# ML estimates for possibly hypothetical materials (not first-principles results)

ML-r2SCAN meta-GGA run on tetragonal HoBi2O4Cl in P4/mmm finished: highest polar LO phonon frequency = 549 1/cm
ML-r2SCAN meta-GGA run on rhombohedral MgHf3Ir4 intermetallic in R-3m finished: mean imaginary dielectric constant ε₂ due to interband transitions at wavelengths of 800 to 2500 nm = 22
ML-r2SCAN meta-GGA run on orthorhombic Rh3Cu13 intermetallic in Amm2 finished: ħω_p (max) = 4.4 eV
ML-r2SCAN meta-GGA run on orthorhombic cadmium zinc oxide (Cd2ZnO3) in Imm2, T = 300 K finished: volumetric heat capacity at constant volume = 2.4 MJ/(m³ K)